Machine-learning estimates, not calculations

ML-predicted r²SCAN+rVV10 predicts that cubic CdSe (100) covered by CuSbS₂ (001) has a work of separation of 0.47 J/m².